Calculated results with some random noise added

With approximate DFT-HSE06, we obtain for Si on Ga's site next to a vacancy of In in InGaZnO4 (P2/m) (an ordered alloy) (remark: Si_Ga–v_In(0) can rearrange into a lower defect; Si_Ga–v_In can rearrange into a lower defect; the host may rearrange around v_In(0)) a binding energy (positive if they attract) (between neutral defects) of 1.63 eV.
With approximate DFT-HSE06, we obtain for Ge on a lattice site paired with Se on a lattice site in diamond cubic Si (Fd-3m, No. 227) a binding energy (positive if they attract) (between neutral defects) of 0.25 eV.
With approximate DFT-HSE06, we obtain for an Al dopant on a La site paired with a F dopant on an O site in hexagonal La2O3 (P-3m1, No. 164) (remark: a level of Al_La–F_O(-1) may be missing; a level of F_O(0) may be missing) a binding energy (positive if they attract) (Al_La(-1) + F_O(0) → Al_La–F_O(-1)) of 0.08 eV.
With approximate DFT-HSE06, we obtain for an Al dopant on a Si site paired with a Sc dopant on a Si site in 4H-SiC a binding energy (positive if they attract) (Al_Si(0) + Sc_Si(0) → Al_Si–Sc_Si(0)) of 0.39 eV.
With approximate DFT-HSE06, we obtain for Ti on Hf's site next to interstitial O in HfO2 (Pca21) (remark: Ti_Hf–O_i(-6) may not be converged) a binding energy (positive if they attract) (Ti_Hf(-2) + O_i(-2) + 2 e⁻ → Ti_Hf–O_i(-6)) of -0.42 eV.
With approximate DFT-HSE06, we obtain for the H interstitial paired with the H interstitial in zircon-type ZrSiO4 a binding energy (positive if they attract) (between neutral defects) of 4.35 eV.
Calculations on an O vacancy paired with the H interstitial in tetragonal SrTiO3 (I4/mcm, No. 140) with approximate DFT-HSE06 (remark: sensitive to the host's soft mode; the perfect host can distort, which the reference lacks; the atom fills the vacancy) yield a binding energy (positive if they attract) (between neutral defects) of 1.71 eV.
With approximate DFT-HSE06, we obtain for Mg on Zn's site next to a vacancy of O in wurtzite ZnO (P63mc) a binding energy (positive if they attract) (Mg_Zn(0) + v_O(+2) → Mg_Zn–v_O(+2)) of -0.16 eV.
Calculations on a C dopant on an O site paired with a C dopant on a Si site in quartz (SiO2) (P3221, No. 154) with approximate DFT-HSE06 (remark: C_O–C_Si(-2) has rearranged away from the named sites) yield a binding energy (positive if they attract) (C_O(-2) + C_Si(0) → C_O–C_Si(-2)) of 1.7 eV.
Calculations on a F dopant on an O site paired with an Al vacancy in theta-Al2O3 (C2/m, No. 12) with approximate DFT-HSE06 yield a binding energy (positive if they attract) (F_O(+1) + v_Al(0) → F_O–v_Al(+1)) of 0.81 eV.
Calculations on a F dopant on an O site paired with an O vacancy in anatase (TiO2) with approximate DFT-HSE06 yield a binding energy (positive if they attract) (between neutral defects) of -0.02 eV.
Calculations on a native O interstitial paired with a native O interstitial in beta-Ga2O3 (C2/m, No. 12) with approximate DFT-HSE06 (remark: O_i–O_i(-4) may not be converged) yield a binding energy (positive if they attract) (O_i(-2) + O_i(-2) → O_i–O_i(-4)) of 0.03 eV.